Approximate values from a learned model for materials that may not exist (not simulated directly):

| Compound | Symmetry | System | Method | Remark | Acceptor level (0/-) below Ec [eV] |
|---|---|---|---|---|---|
| SrCaSF₂ | #1 | point defect V_F | ML-r²SCAN with HSE06 band edges | further charges may be stable | 0.45 |
| Ag₂SnSSe₂ | #36 | point defect V_Ag | ML-DD-RSH-CAM | further charges may be stable | 0.79 |
| rhombohedral Ba₂BiSbO₆ | - | point defect N_O | ML-r²SCAN with HSE06 band edges | further charges may be stable | 2.26 |
| AgIn₂AsS₂ | #119 | point defect Zn_In | ML-DD-RSH-CAM | further charges may be stable | 0.77 |
| Ca₄OCl₆ | #58 | point defect Cl_O | ML-hybrid DFT (HSE06) | further charges may be stable | 0.87 |
| Mg3WO6 | R-3 | Nb on W's site | ML-r²SCAN with HSE06 band edges | further charges may be stable | 3.74 |
| barium triselenide (BaSe₃) | #113 | point defect P_Se | ML-DD-RSH-CAM | further charges may be stable | 1.09 |
| Na₃US₄ | #65 | point defect Ga_Na | ML-hybrid DFT (HSE06) | further charges may be stable | 0.34 |
| Al₂SiS | #4 | point defect Co_Al | ML-r²SCAN with HSE06 band edges | further charges may be stable | 0.85 |
| CuCdGaS₃ | #8 | point defect Mg_Ga | ML-r²SCAN with HSE06 band edges | further charges may be stable | 1.23 |
| Hf₂ON₂ | #139 | point defect C_N | ML-r²SCAN with HSE06 band edges | further charges may be stable | 1.94 |
| Ag₂CdSnSe₂S₂ | #5 | point defect Li_Cd | ML-r²SCAN+rVV10 with HSE06 band edges | further charges may be stable | 0.96 |